Surrogate-model predictions for real and hypothetical materials:

At the ML-r2SCAN+rVV10 with HSE06 band edges level, F-43m HoAuSn(110) on F-43m GaAs(100) (remark: 4f levels left out) shows a valence offset (film less substrate) of 0.60 eV.

At the ML-r2SCAN+rVV10 with HSE06 band edges level, Pm-3m KMgF3(110) on Fm-3m Xe(100) shows a valence offset (film less substrate) of -2.31 eV.

At the ML-r2SCAN+rVV10 with HSE06 band edges level, barium aluminate (0001) (P6$_{3}$22) grown on beryllium sulfide (110) (F$\bar{4}$3m), fit 2 shows a valence offset (film less substrate) of -1.46 eV.

At the ML-r2SCAN+rVV10 with HSE06 band edges level, yttrium fluoride (010) (Pnma) grown on Ba$_{3}$Nb$_{2}$O$_{8}$ (0001) (R$\bar{3}$m) shows a valence offset (film less substrate) of -4.18 eV.

According to ML-r2SCAN+rVV10 with HSE06 band edges, KNdTe$_{2}$ (0001) (R$\bar{3}$m) grown on Rb$_{2}$CaH$_{4}$ (001) (I4/mmm) (remark: 4f levels left out) has a valence offset (film less substrate) of 1.80 eV.

At the ML-r2SCAN+rVV10 with HSE06 band edges level, potassium chloride (100) (Fm$\bar{3}$m) grown on NdRhO$_{3}$ (100) (Pnma) (remark: 4f levels left out) shows a valence offset (film less substrate) of -2.98 eV.

At the ML-r2SCAN+rVV10 with HSE06 band edges level, P213 ZrOS(110) on F-43m ZnSe(100) shows a valence offset (film less substrate) of -1.45 eV.

According to ML-r2SCAN+rVV10 with HSE06 band edges, AlInAs$_{2}$ (100) (P$\bar{4}$m2) [zincblende (110)] grown on manganese phosphorus trisulfide (001) (C2/m) has a valence offset (film less substrate) of 1.54 eV.